A machine-learned model estimated all of the following values to approximate the stated functional; they are not calculations or measurements. Some random noise has been added.

Based on estimated HSE06, the binding energy (neutral pair relative to its separate neutral parts, positive if bound) for Co on the B sublattice directly beside Cd on the B sublattice in BAs is estimated at 0.6 eV.
Estimated HSE06 puts the neutral-pair binding energy for one Cl atom in place of a host O atom in the first coordination shell of interstitial vanadium in In2O3 at -0.9 eV.
In this work, the dopant segregation energy (positive if the dopant prefers the semiconductor interior to every interface site) for a single Mn interstitial at the buried interface of amorphous Hf2La2O7-covered Si(001) (remark: an idealized interface; a learned potential made the glass) at the estimated r2SCAN level is 0.13 eV.
For the nearest-neighbour pair of the Hf_i defect and a single O interstitial in wurtzite GaN, the neutral-pair binding energy (positive when the pair is more stable than its separate neutral parts) expected from estimated HSE06 is about 4.9 eV.
[estimated HSE06] The pair stabilization energy (energy saved by combining two neutral defects into a neutral complex) for an interstitial C atom paired with vanadium at a site normally held by Ge at nearest-neighbour distance in SiGe, ordered as zinc blende (the real alloy is random) is 2.7 eV.
For the dopant segregation energy for the TaGe2 (CrSi2 type)/Si(110) interface with W at an interstitial site (remark: an idealized interface), the estimated r2SCAN value is about -2.76 eV.
Modelling a layer of Sb(0001) on a substrate of TaN-ended ε-TaN-type TaN(11-21) with 4.3 atoms of Cl per square nanometre sandwiched between them (remark: this method has passed no lab check, and failed one on pairs that react) with estimated r2SCAN+rVV10, one finds that the work of adhesion (energy per area to part the interface into relaxed surfaces, leaving the impurity where the energy is lower) is 0.4 J/m².
For the binding energy (neutral pair relative to its separate neutral parts, positive if bound) of the V_Mo defect next to one B atom in place of a host Mo atom in bulk 2H-MoS2, estimated HSE06 yields about 1.2 eV.
Based on estimated r2SCAN, the interface segregation energy for a single S interstitial at the interface of V3Ge on Si(111) (remark: an idealized interface) is estimated at -1.40 eV.
Property: defect-pair binding energy; system: substitutional Bi on the Cd site and a single Ru interstitial on neighbouring sites in zinc-blende CdTe (remark: all defects neutral); estimated HSE06 value: 1.5 eV.
As for rock salt-type TiN(001) coated with Ni(001), with 6.2 atoms/nm² of O at the boundary (remark: not checked against measurements), the relaxed work of adhesion with estimated r2SCAN comes out at about 1.21 J/m2.
For Mo at an interstitial site at the interface of Si(001) with an overlayer of amorphous Y0.6B0.4O1.5 (remark: an idealized interface; a learned potential made the glass), the minimum segregation energy (interface minus semiconductor interior, at the most favourable site) at the estimated r2SCAN level of theory is about 0.1 eV.
For a system consisting of the Ni3Si (Cu3Au type)/SiGe(001) heterointerface hosting an extra Al atom between lattice sites (remark: an idealized interface), the estimated r2SCAN interfacial dopant segregation energy is about -3.46 eV.
